Approximate values: calculated results with some random noise added.

Property: hole barrier from the first layer into the second; system: the junction between Si$_{0.40625}$Ge$_{0.5625}$Sn$_{0.03125}$ and Ge, pseudomorphic on Ge(001); approximate HSE06 with spin–orbit coupling value: -0.03 eV.
Within the approximate HSE06 with spin–orbit coupling approximation, the hole barrier from the first layer into the second for the junction between Mg$_{0.9375}$Cd$_{0.0625}$Te and CdTe, pseudomorphic on CdTe(001) takes the value -0.55 eV.
Estimated hole barrier from the first layer into the second for the junction between PbHf$_{0.75}$Zr$_{0.25}$O$_{3}$ and LaLu$_{0.75}$Sc$_{0.25}$O$_{3}$, pseudomorphic on BaSnO$_{3}$(001) (approximate dielectric-dependent hybrid with spin–orbit coupling): 0.50 eV.
For ZnSe/Hg0.1875Mg0.8125S on ZnSe(001), the hole barrier from the first layer into the second at the approximate HSE06 with spin–orbit coupling level of theory is about 1.09 eV.
The predicted hole barrier from the first layer into the second for the junction between Ge$_{0.75}$Si$_{0.25}$ and Ge, pseudomorphic on Si$_{0.625}$Ge$_{0.375}$(110), using approximate HSE06 with spin–orbit coupling, is -0.32 eV.
The entry for the junction between Ge$_{0.84375}$Si$_{0.15625}$ and Ge$_{0.96875}$Si$_{0.03125}$, pseudomorphic on Si$_{0.125}$Ge$_{0.875}$(001) records the approximate HSE06 with spin–orbit coupling hole barrier from the first layer into the second as about -0.19 eV.
With exchange and correlation described by approximate HSE06 with spin–orbit coupling, the hole barrier from the first layer into the second for the junction between In$_{0.1875}$Al$_{0.375}$Ga$_{0.4375}$P and GaAs, pseudomorphic on GaAs(001) is -0.70 eV.
In the case of La0.5Bi0.5ScO3/PbSnO3 on La0.5Bi0.5ScO3(001), the hole barrier from the first layer into the second from approximate dielectric-dependent hybrid with spin–orbit coupling is about 0.08 eV.
Density functional theory with approximate HSE06 with spin–orbit coupling puts the hole barrier from the first layer into the second for the junction between GaP$_{0.125}$As$_{0.875}$ and AlP$_{0.125}$As$_{0.875}$, pseudomorphic on AlAs$_{0.875}$P$_{0.125}$(001) at 0.78 eV.
In the case of the junction between Ga$_{0.6875}$In$_{0.3125}$As and Al$_{0.125}$In$_{0.875}$As, pseudomorphic on InP(001), the hole barrier from the first layer into the second from approximate HSE06 with spin–orbit coupling is 0.06 eV.
In approximate HSE06 with spin–orbit coupling, the hole barrier from the first layer into the second associated with the junction between GaSb and Al$_{0.25}$Ga$_{0.75}$As$_{0.25}$Sb$_{0.75}$, pseudomorphic on GaSb(001) is about 0.02 eV.
